ML-r2SCAN gives Dy2Ga5Si4Ni5Ag [P-4m2] a B0 of 133 GPa.

an ML model of the study of adsorption in HSE06+D4 (starting from r2SCAN+rVV10's structures) gives the (110) surface of Mg5Ge2Te2 [Cmce] an adsorption energy E_ads of CO calculated using HSE06 with the D4 dispersion correction of -0.63 eV.

ML-r2SCAN+rVV10 predicts that the Ru(101̄0)/single-layer GaS junction has an unrelaxed W_sep of 1.39 J/m2.

ML-r2SCAN+rVV10 predicts that a film of Sb(0001) on Sc₂O₃(110) (bixbyite type) (remark: this method failed a lab check) has a work of separation W_sep of 0.42 J/m2.